Surrogate-model predictions for materials that may not exist (not calculations).

At the ML-BEEF-vdW, on RPBE's structures level, a (021)-oriented surface of ScZn11Al (Imm2) shows an adsorption energy of O by BEEF-vdW of -1.4 eV.
At the ML-r2SCAN+rVV10 level, the (100) surface of CsH3PO3F (P21/c) shows an ionization energy of 6.9 eV.
According to ML-r2SCAN and r2SCAN+rVV10, RbY(NH2)4 (P4/n) has a static dielectric constant of 9.
At the ML-r2SCAN+rVV10, without spin-orbit coupling, over all directions level, K2AcNpTe4 (P2/m) shows an electron effective mass of 0.6 electron masses.
According to ML-r2SCAN, ordered CdSn0.5Si0.5N2 (Pmn2_1) has an electronic permittivity by r2SCAN of 6.3.
At the ML-r2SCAN+rVV10 level, amorphous tantalum-nitrogen-hydrogen (46 at.% Ta, 18 at.% N and 36 at.% H, 2.498 g/cc) (remark: a learned potential made the glass) shows a Young's modulus of 254 GPa.
At the ML-r2SCAN+rVV10 level, amorphous chromium-boron-nitrogen (32 at.% Cr, 27 at.% B and 41 at.% N, 2.998 g/cc) (remark: a learned potential made the glass) shows a formation energy of -0.4 eV/atom.
According to ML-r2SCAN+rVV10 with HSE06 band edges, Mg in an interstitial position in PNF2 (Cmc2_1) (under the most favorable growth conditions for the defect) (remark: further charges may be stable) has a formation energy with Fermi level in mid gap of 4.6 eV.
According to ML-r2SCAN+rVV10 with HSE06 band edges, ZrSi (010) on CaPtO3 (110) (remark: this method failed a lab check) has an electron barrier of 2.0 eV.
According to ML-HSE06 on a learned potential's paths, interstitial Bi (Bi_{i}) diffusion in BiRuTcO6 (P312) (ion charge: 1, path: the easiest) has a migration barrier of 0.9 eV.
At the ML-r2SCAN level, a single Pd ↔ Sn site swap in LaPdSn (P4/mmm) (charge: 0) shows an energy to exchange two nearby atoms of 1.4 eV.
At the ML-DD-RSH-CAM level, substitutional N on the O site in Sr2LaSbO6 (R-3) (remark: further charges may be stable) shows a transition level above valence band (0/-1) of 3.6 eV.